Machine-learning estimates, not calculations

I41/amd Zr9S2(001) on Fm-3m PbSe(100); ML-predicted r2SCAN+rVV10 (remark: this method failed a lab check: work of separation); work of interfacial separation 2.6 J/m2
I4/m Ti5Se4(100) on Fm-3m RbH(110); ML-predicted r2SCAN+rVV10 (remark: this method failed a lab check: work of separation); work of interfacial separation 0.4 J/m2
VB(010) deposited on Ti5Si4(001); ML-predicted r2SCAN+rVV10; work of interfacial separation 4.9 J/m2
NiSb2(010) deposited on Nb6C5(11-1); ML-predicted r2SCAN+rVV10; work of interfacial separation 2.3 J/m2
I-42m Zr3GeO8(001) on Fm-3m SrCl2(110); ML-predicted r2SCAN+rVV10; work of interfacial separation 0.6 J/m2
Pm-3m YAg(110) on I4/mcm Nb5Ge3(211); ML-predicted r2SCAN+rVV10; work of interfacial separation 2.6 J/m2
HfRu(110) deposited on Sm2O2S(0001); ML-predicted r2SCAN+rVV10 (remark: this method failed a lab check: work of separation); work of interfacial separation 2.2 J/m2
RbSmS2(11-20) deposited on hexagonal MoTe2(0001); ML-predicted r2SCAN+rVV10; work of interfacial separation 0.3 J/m2
Ag(111) on LiTaO3(11−20) (lithium niobate structure); ML-predicted r2SCAN+rVV10 (remark: this method failed a lab check: a work of adhesion's change between two substrates); work of separation (WoS) 0.7 J/m2
Os(10-10) deposited on CdTe(110); ML-predicted r2SCAN+rVV10 (remark: this method failed a lab check: work of separation); work of interfacial separation 1.8 J/m2
FeAl6(001) deposited on GeSe(100); ML-predicted r2SCAN+rVV10 (remark: this method failed a lab check: work of separation); work of interfacial separation 1.4 J/m2
Sr3BiN(110) deposited on MgSc2S4(110); ML-predicted r2SCAN+rVV10; work of interfacial separation 1.6 J/m2
Mo3Al2C(100) deposited on LiTl(100); ML-predicted r2SCAN+rVV10; work of interfacial separation 2.3 J/m2
MgB4(001) deposited on Si3Ge(110) [diamond structure (100)]; ML-predicted r2SCAN+rVV10; work of interfacial separation 2.4 J/m2
P63/mmc Pm(0001) on Fm-3m InTe(111); ML-predicted r2SCAN+rVV10; work of interfacial separation 2.2 J/m2
Fm-3m LuS(100) on I4/mcm Hf2Si(211); ML-predicted r2SCAN+rVV10; work of interfacial separation 1.8 J/m2